formula	functional	remark	threshold-voltage change (ΔVTH) [V]
SiO2/HfO2 (amorphous, oxide dipole layer with Sn/La = 75/25)	ML-DFT-r2SCAN	a learned potential made the glass; this method failed a lab check; the HfO2 is largely crystalline	-0.196
SiO2/HfO2 (amorphous, oxide dipole layer with Pm/Te = 75/25)	ML-DFT-r2SCAN	a learned potential made the glass; this method failed a lab check; the HfO2 is largely crystalline	-0.529
SiO2/HfO2 (amorphous, oxide dipole layer with Tb/In = 75/25)	ML-DFT-r2SCAN	a learned potential made the glass; this method failed a lab check; the HfO2 is largely crystalline	-0.342
SiO2/HfO2 (amorphous, oxide dipole layer with Dy/Ge = 75/25)	ML-DFT-r2SCAN	a learned potential made the glass; this method failed a lab check; the HfO2 is largely crystalline	-0.312
amorphous SiO2/HfO2 with an oxide layer of 50% Al and 50% Mg	ML-DFT-r2SCAN	a learned potential made the glass; this method failed a lab check; the HfO2 is largely crystalline	-0.129
SiO2/HfO2 (amorphous, oxide dipole layer with Ra/Ti = 75/25)	ML-DFT-r2SCAN	a learned potential made the glass; this method failed a lab check; the HfO2 is largely crystalline	-0.930
SiO2/HfO2 (amorphous, oxide dipole layer with Ti/B = 75/25)	ML-DFT-r2SCAN	a learned potential made the glass; this method failed a lab check; the HfO2 is largely crystalline	-0.097
amorphous SiO2/HfO2 with an oxide layer of 75% Nd and 25% Sn	ML-DFT-r2SCAN	a learned potential made the glass; this method failed a lab check; the HfO2 is largely crystalline	-0.462
amorphous SiO2/HfO2 with an oxide layer of 75% C and 25% Nd	ML-DFT-r2SCAN	a learned potential made the glass; this method failed a lab check; the HfO2 is largely crystalline	-0.594
(Ra,Zr)Ox-inserted amorphous SiO2/HfO2 at a cation dose of 10.9×10¹⁴ cm⁻² (50% Ra, 50% Zr)	ML-DFT-r2SCAN	a learned potential made the glass; this method failed a lab check; the HfO2 is largely crystalline	-0.739
SiO2/HfO2 (amorphous, oxide dipole layer with Na/Nb = 50/50)	ML-DFT-r2SCAN	a learned potential made the glass; this method failed a lab check; the HfO2 is largely crystalline	-1.029
SiO2/HfO2 (amorphous, oxide dipole layer with Dy/Eu = 50/50)	ML-DFT-r2SCAN	a learned potential made the glass; this method failed a lab check; the HfO2 is largely crystalline	-0.412
SiO2/HfO2 (amorphous, oxide dipole layer with Tb/Ta = 75/25)	ML-DFT-r2SCAN	a learned potential made the glass; this method failed a lab check; the HfO2 is largely crystalline	-0.288
SiO2/HfO2 (amorphous, oxide dipole layer with Rb/U = 75/25)	ML-DFT-r2SCAN	a learned potential made the glass; this method failed a lab check; the HfO2 is largely crystalline	-1.337
amorphous SiO2/HfO2 interface with 10.9×10¹⁴ tellurium atoms per cm² added as an oxide layer	ML-DFT-r2SCAN	a learned potential made the glass; this method failed a lab check; the HfO2 is largely crystalline	-0.913
amorphous SiO2/HfO2 with an oxide layer of Mo, at 3.6×10¹⁴ cations/cm²	ML-DFT-r2SCAN	a learned potential made the glass; this method failed a lab check; the HfO2 is largely crystalline	-0.245